## CuPd5Y6 (Cmmm, no. 65), (010)-oriented surface
an ML model of the study of adsorption in HSE06+D4 (starting from r²SCAN+rVV10's structures) results
adsorption energy E_ads of CO calculated using HSE06 with the D4 dispersion correction: -1.61 eV

## ordered Cd0.5Zn0.5S (Pna2_1, no. 33), Tl(Cd) center, in the growth regime where the defect forms most readily
ML-r²SCAN with HSE06 band edges results
remark: further charges may be stable
formation energy with the Fermi level at midgap: 0.43 eV